Estimates for ideal, clean interfaces

Compound & Functional & Interface separation energy [J/m²] \\
\hline
KrF₂(101)/LiOH(001) interface & estimated r2SCAN+rVV10 & 0.23 \\
SrNbO₃(010)/Cr₃C₂(001) interface & estimated r2SCAN+rVV10 & 3.56 \\